Estimates, from a fitted model

ML-estimated band gap [eV]:
Ge0.49Cd0.51In2Te4: 1.0
Rb2PdCl5.8Br0.2: 1.9
BaLaBO4: 5.9
Ga1.28Sb0.72Se0.3: 0.77
B₀.₉₇Ga₀.₀₃N: 5.8
KGe1.84Si0.16Se4: 2.0
Co₇GeSe₅I: 0.76
NbSi0.0712NO0.8188: 1.8